Estimates for ideal, clean interfaces

With surrogate r2SCAN+rVV10, we obtain for tin dioxide (100) deposited on zirconium disulfide (0001) an ideal work of separation (W_sep) of 0.28 J/m2.
Calculations on Hf5Te4(100) deposited on Bi4Se3(0001) with surrogate r2SCAN+rVV10 yield an ideal work of separation (W_sep) of 0.46 J/m2.
With surrogate r2SCAN+rVV10, we obtain for potassium magnesium hydride (110) deposited on bismuth sulfide (100) an ideal work of separation (W_sep) of 0.48 J/m2.
Calculations on rubidium calcium fluoride (100) deposited on Ba2PdF6(100) with surrogate r2SCAN+rVV10 yield an ideal work of separation (W_sep) of 0.89 J/m2.
Calculations on NaRhO2(10-14) deposited on copper gallium sulfide (103) with surrogate r2SCAN+rVV10 yield an ideal work of separation (W_sep) of 0.78 J/m2.
With surrogate r2SCAN+rVV10, we obtain for Fm-3m AcH2(111) on Pm-3m Sr3SnO(100) an ideal work of separation (W_sep) of 1.22 J/m2.
With surrogate r2SCAN+rVV10, we obtain for titanium disilicide (111) (C49 type) covered by cobalt aluminide (110) (remark: this method has passed no lab check, and failed one on pairs that react) a separation work of 3.12 J/m2.
With surrogate r2SCAN+rVV10, we obtain for potassium(100) deposited on Ag2BaSnSe4(001) (remark: this method failed a lab check: work of separation) an ideal work of separation (W_sep) of 1.31 J/m2.
Calculations on holmium(10-10) deposited on Ba3SnO(100) with surrogate r2SCAN+rVV10 yield an ideal work of separation (W_sep) of 1.52 J/m2.
With surrogate r2SCAN+rVV10, we obtain for calcite-type magnesium carbonate (10−14) covered by iridium(001) (remark: this method failed a lab check: a work of adhesion's change between two substrates) a separation work of 0.65 J/m2.
With surrogate r2SCAN+rVV10, we obtain for YIr2(111) deposited on copper(111) an ideal work of separation (W_sep) of 3.11 J/m2.
With surrogate r2SCAN+rVV10, we obtain for R-3m RbSmO2(0001) on P21/m V2O5(001) an ideal work of separation (W_sep) of 1.18 J/m2.
Calculations on yttrium dodecaboride (111) deposited on silver(111) with surrogate r2SCAN+rVV10 yield an ideal work of separation (W_sep) of 2.28 J/m2.
Calculations on P4/nmm ZrS(001) on Pnnm CaBr2(100) with surrogate r2SCAN+rVV10 (remark: this method failed a lab check: work of separation) yield an ideal work of separation (W_sep) of 0.26 J/m2.
Calculations on I4/m Ti4O5(100) on P63/mmc Ti2GaN(0001) with surrogate r2SCAN+rVV10 yield an ideal work of separation (W_sep) of 3.19 J/m2.
Calculations on Ti-terminated 211 MAX-type Ti2AlN(0001) covered by CuZn(110) with surrogate r2SCAN+rVV10 (remark: this method has passed no lab check, and failed one on pairs that react) yield a separation work of 4.18 J/m2.
Calculations on B-terminated aluminium diboride-type zirconium diboride (0001) covered by CuAu(101) with surrogate r2SCAN+rVV10 (remark: this method has passed no lab check, and failed one on pairs that react) yield a separation work of 3.39 J/m2.
With surrogate r2SCAN+rVV10, we obtain for P63/mmc Lu(0001) on P4mm PbTiO3(100) (remark: this method failed a lab check: work of separation) an ideal work of separation (W_sep) of 2.97 J/m2.
Calculations on bismuth ferrite (11-20) deposited on indium monosulfide (100) with surrogate r2SCAN+rVV10 yield an ideal work of separation (W_sep) of 0.52 J/m2.
Calculations on SrGeTeO6(0001) deposited on zinc metagermanate (0001) with surrogate r2SCAN+rVV10 yield an ideal work of separation (W_sep) of 1.06 J/m2.
With surrogate r2SCAN+rVV10, we obtain for zirconium oxysulfide (100) deposited on zinc gallium selenide (001) an ideal work of separation (W_sep) of 2.02 J/m2.
With surrogate r2SCAN+rVV10, we obtain for V3S(101) deposited on dimolybdenum boride (211) an ideal work of separation (W_sep) of 4.51 J/m2.
With surrogate r2SCAN+rVV10, we obtain for zirconium tritelluride (001) deposited on vanadium aluminum carbide (0001) an ideal work of separation (W_sep) of 2.14 J/m2.
With surrogate r2SCAN+rVV10, we obtain for Hf3Te2(001) deposited on Ti2AlC(0001) an ideal work of separation (W_sep) of 2.26 J/m2.